Q: What does ML-r2SCAN+rVV10 with HSE06 band edges give for a Ni(111) contact to ML SnSe (remark: this method failed a lab check)?
A: The Schottky barrier to the conduction band is 0.59 eV.

Q: What does ML-r2SCAN+rVV10 with HSE06 band edges give for a VTe2 contact to ML WSSe (Se side down) (remark: this method failed a lab check)?
A: The Schottky barrier to the conduction band is 1.49 eV.

Task: estimate the ML-r2SCAN+rVV10 with HSE06 band edges result for a Sn(100) contact to ML phosphorene (remark: this method failed a lab check).
Answer: Schottky barrier to the conduction band 0.45 eV

Q: What does ML-r2SCAN+rVV10 with HSE06 band edges give for monolayer MoTe2 on PdBi2 (remark: this method failed a lab check)?
A: The Schottky barrier to the conduction band is 0.37 eV.

Task: estimate the ML-r2SCAN+rVV10 with HSE06 band edges result for an IrO2(110) contact to ML MoSSe (Se side down) (remark: this method failed a lab check).
Answer: Schottky barrier to the conduction band 1.71 eV

Task: estimate the ML-r2SCAN+rVV10 with HSE06 band edges result for monolayer WSSe (Se side down) on Hf(0001) (remark: this method failed a lab check).
Answer: Schottky barrier to the conduction band 0.75 eV

Q: What does ML-r2SCAN+rVV10 with HSE06 band edges give for a Ru(11-20) contact to ML HfSe2 (remark: this method failed a lab check)?
A: The Schottky barrier to the conduction band is 0.40 eV.

Task: estimate the ML-r2SCAN+rVV10 with HSE06 band edges result for a Pt3Sn(111) contact to ML PtTe2 (remark: this method failed a lab check).
Answer: Schottky barrier to the conduction band 0.86 eV

Q: What does ML-r2SCAN+rVV10 with HSE06 band edges give for monolayer WSi2N4 on VSe2 (remark: this method failed a lab check)?
A: The Schottky barrier to the conduction band is 2.17 eV.

Q: What does ML-r2SCAN+rVV10 with HSE06 band edges give for a Sn(100) contact to ML BiOI (remark: this method failed a lab check)?
A: The Schottky barrier to the conduction band is -0.34 eV.

Q: What does ML-r2SCAN+rVV10 with HSE06 band edges give for a NiSi2(111) contact to ML TiS3 (remark: this method failed a lab check)?
A: The Schottky barrier to the conduction band is 0.21 eV.

Q: What does ML-r2SCAN+rVV10 with HSE06 band edges give for a NiTe2 contact to ML MoSSe (Se side down) (remark: this method failed a lab check)?
A: The Schottky barrier to the conduction band is 0.96 eV.

Q: What does ML-r2SCAN+rVV10 with HSE06 band edges give for a Zn(10-10) contact to ML GaS (remark: this method failed a lab check)?
A: The Schottky barrier to the conduction band is 0.74 eV.

Q: What does ML-r2SCAN+rVV10 with HSE06 band edges give for a ZrSiSe contact to ML PdS2 (remark: this method failed a lab check)?
A: The Schottky barrier to the conduction band is 0.92 eV.

Q: What does ML-r2SCAN+rVV10 with HSE06 band edges give for a MoSi2(110) contact to ML GaS (remark: this method failed a lab check)?
A: The Schottky barrier to the conduction band is 0.54 eV.

Task: estimate the ML-r2SCAN+rVV10 with HSE06 band edges result for an In(001) contact to ML WSi2N4 (remark: this method failed a lab check).
Answer: Schottky barrier to the conduction band 0.88 eV